Surrogate-model predictions

1. β-Ga2O3, As-on-O substitution paired with Te occupying one O site at nearest-neighbour distance: ML-HSE06 charge-conserving binding energy for As_O(+1) + Te_O(0) → As_O–Te_O(+1) 0.88 eV
2. monoclinic HfO2, Ba_Hf substitutional defect directly beside substitutional Be on the Hf site: estimated HSE06 pair binding energy at total charge 0 2.59 eV
3. anatase TiO2, 1NN complex of a single P atom replacing O with interstitial Co: surrogate HSE06 binding energy (positive if they attract) (P_O(+5) + Co_i(+2) → P_O–Co_i(+7)) -0.86 eV
4. InGaZnO4 (P2/m), nearest-neighbor pair of an extra, interstitial Li atom and a Sn atom occupying a Ga site, an ordered alloy: surrogate HSE06 binding energy when E_F lies at the valence band's top -0.34 eV
5. hexagonal La2O3 (P-3m1), nearest-neighbor pair of a Fe_i interstitial and a Hf atom occupying a La site: estimated HSE06 charge-conserving binding energy for Hf_La(-1) + Fe_i(0) → Hf_La–Fe_i(-1) 0.71 eV
6. zinc-blende GaAs, first-neighbour pair formed by the Cu interstitial and the Te_As substitutional defect: ML-HSE06 binding energy (positive if they attract) (Te_As(+1) + Cu_i(-1) → Te_As–Cu_i(0)) 0.54 eV
7. monoclinic ZrO2 (P21/c), P at a site normally held by Zr immediately neighbouring substitutional W on the Zr site: ML-HSE06 charge-neutral pair binding energy 0.4 eV
8. HfZrO4 (Pc), single Ca atom replacing Hf in the first coordination shell of the Mn_i defect, an ordered alloy: ML-predicted HSE06 pair binding energy at total charge -3 -0.03 eV
9. 2H-WSe2, B_W-Nb_W pair: ML-HSE06 E_B (neutral) 0.38 eV
10. α-quartz SiO2, Ag_Si-Li_i complex: ML-HSE06 binding energy of the pair in charge state 0 2.01 eV
11. wurtzite AlN, As on Al's site next to S on N's site: ML-estimated HSE06 neutral complex dissociation energy 1.69 eV
12. zinc-blende ZnSe (F-43m), Al_Zn-Ta_Zn pair: estimated HSE06 binding energy (positive if they attract) (between neutral defects) 0.55 eV